Surrogate-model predictions

Re(0001)/ZnGeN$_2$(100) junction
functional: ML-r2SCAN+rVV10
remark: this method failed a lab check: work of separation
interface separation energy: 2.85 J/m^2

YNi$_2$(111)/CsCuO(110) junction
functional: ML-r2SCAN+rVV10
remark: this method failed a lab check: work of separation
interface separation energy: 0.57 J/m^2

Cu(100)/Ir$_2$Si(100) junction
functional: ML-r2SCAN+rVV10
interface separation energy: 3.67 J/m^2

P6/mmm NbAu2(10-10) on P-3m1 Ni2In3(01-11)
functional: ML-r2SCAN+rVV10
interface separation energy: 3.15 J/m^2